cubic AlCr₅S₈ (No. 216) by ML-HSE06 with spin-orbit coupling where it matters, over all directions -> mean electron effective mass 1.0 electron masses
rhombohedral YMg₂VO₆ (No. 146) by ML-r²SCAN+U -> mean electron effective mass 8 electron masses
trigonal RbKTlCl₃ (No. 156) by ML-r²SCAN+rVV10 -> mean electron effective mass 0.8 electron masses
Cs2Se (Fm-3m) by ML-r²SCAN -> mean electron effective mass 0.3 electron masses
rhombohedral Fr₂KGa₃F₁₂ (No. 166) by ML-r²SCAN -> mean electron effective mass 0.5 electron masses
monoclinic Ba₂Na₅InO₇ (No. 14) by ML-r²SCAN -> mean electron effective mass 0.7 electron masses
C8H10N4O4Se (P-1) by ML-r²SCAN+rVV10 -> mean electron effective mass 6 electron masses
monoclinic Ti₆Nb₂O₁₇ (No. 5) by ML-r²SCAN -> mean electron effective mass 2.0 electron masses